# Surrogate-model predictions for known or invented materials (not simulated directly)

formula; functional; valence offset (film less substrate) [eV]
monoclinic ZrSe3 (001) covered by cubic Ca3PN (110); ML-r2SCAN+rVV10 with HSE06 band edges; 0.6
cubic RbGeI3 (100) covered by rhombohedral CsICl2 (01-12); ML-r2SCAN+rVV10 with HSE06 band edges; -2.3
GaSe (0001) [P-6m2] covered by hexagonal ZnO (0001)A; ML-r2SCAN+rVV10 with HSE06 band edges; -1.7
orthorhombic AlInN2 (100) [wurtzite (11-20)] covered by cubic Ge (111); ML-r2SCAN+rVV10 with HSE06 band edges; 1.9
BaCaSi (001) [Pnma] covered by cubic Sr3BiN (100); ML-r2SCAN+rVV10 with HSE06 band edges; -0.1
orthorhombic NaMgF3 (010) covered by hexagonal ZnO (10-10); ML-r2SCAN+rVV10 with HSE06 band edges; 3.2
cubic AgBr (100) covered by monoclinic Ga2O3 (100); ML-r2SCAN+rVV10 with HSE06 band edges; -2.3
orthorhombic AlTaO4 (010) covered by trigonal Te (10-10); ML-r2SCAN+rVV10 with HSE06 band edges; 2.7
hexagonal SrAgP (10-10) covered by monoclinic InGa3N4 (010) [wurtzite (11-20)]; ML-r2SCAN+rVV10 with HSE06 band edges; -2.0
tetragonal LuVO4 (110) covered by orthorhombic Ca2SnO4 (010); ML-r2SCAN+rVV10 with HSE06 band edges; 0.7
orthorhombic Ag2BaSnS4 (010) covered by cubic GaSb (110); ML-r2SCAN+rVV10 with HSE06 band edges; 0.6
R-3c AlF3(10-14) on P63/mmc WSe2(0001); ML-r2SCAN+rVV10 with HSE06 band edges; -7.2
monoclinic AlGa3N4 (010) [wurtzite (11-20)] covered by cubic Mg2GeO4 (111); ML-r2SCAN+rVV10 with HSE06 band edges; -1.7
rhombohedral RbLaO2 (10-11) covered by cubic MgS (100); ML-r2SCAN+rVV10 with HSE06 band edges; 0.5
hexagonal WSe2 (0001) covered by rhombohedral RbLaO2 (0001), lattice match 2; ML-r2SCAN+rVV10 with HSE06 band edges; 0.4
trigonal PtS2 (0001) covered by orthorhombic Rb2PtS2 (011); ML-r2SCAN+rVV10 with HSE06 band edges; 0.3
monoclinic Y2Si2O7 (110) covered by tetragonal AgYTe2 (100); ML-r2SCAN+rVV10 with HSE06 band edges; 3.4
P63mc CdSe(10-10) on F-43m ZnSe(110); ML-r2SCAN+rVV10 with HSE06 band edges; -0.1
Cmc21 Si2N2O(110) on C2/c Nb2O5(001), fit 2; ML-r2SCAN+rVV10 with HSE06 band edges; 1.3
trigonal Si3N4 (10-10) covered by orthorhombic ZrGeTe4 (010); ML-r2SCAN+rVV10 with HSE06 band edges; 1.7
orthorhombic ZnSiN2 (100) covered by cubic SrF2 (110); ML-r2SCAN+rVV10 with HSE06 band edges; -3.7
tetragonal CdZnTe2 (100) [zincblende (110)] covered by cubic YNiSb (110); ML-r2SCAN+rVV10 with HSE06 band edges; 1.1
monoclinic As2Te3 (001) covered by cubic Bi12SiO20 (100); ML-r2SCAN+rVV10 with HSE06 band edges; -2.0
SrB7 (010) [Imma] covered by cubic ZnGa2O4 (110); ML-r2SCAN+rVV10 with HSE06 band edges; -3.3